Learned estimates of DFT results for possibly hypothetical materials:

ML-r2SCAN+rVV10 predicts that monolayer WS2/Cr(100) has a W_ad (unrelaxed) of 2.28 J/m².
ML-r2SCAN+rVV10 predicts that monolayer WSSe (Se side down) on VN(100) has a W_ad (unrelaxed) of 0.51 J/m².
ML-r2SCAN+rVV10 gives monolayer ZrS3/AuIn2(111) a W_ad (unrelaxed) of 0.45 J/m².
ML-r2SCAN+rVV10 gives monolayer ZrS2/Pd(111) a W_ad (unrelaxed) of 1.60 J/m².
ML-r2SCAN+rVV10 gives monolayer MoSe2/1T-TaSe2 a W_ad (unrelaxed) of 0.30 J/m².
ML-r2SCAN+rVV10 gives monolayer GeS/Ni(100) a W_ad (unrelaxed) of 3.51 J/m².
ML-r2SCAN+rVV10 predicts that monolayer BiOCl/Re(0001) has a W_ad (unrelaxed) of 0.53 J/m².
ML-r2SCAN+rVV10 gives monolayer MoS2/Co(0001) a W_ad (unrelaxed) of 1.32 J/m².
ML-r2SCAN+rVV10 predicts that monolayer Bi2Te3 on Fe(110) has a W_ad (unrelaxed) of 2.30 J/m².
ML-r2SCAN+rVV10 predicts that monolayer Sb2Te3/Sc(10-10) has a W_ad (unrelaxed) of 5.07 J/m².
ML-r2SCAN+rVV10 predicts that monolayer PtTe2/NiSi2(111) has a W_ad (unrelaxed) of 0.76 J/m².
ML-r2SCAN+rVV10 gives monolayer WSi2N4/Mo(110) a W_ad (unrelaxed) of 0.88 J/m².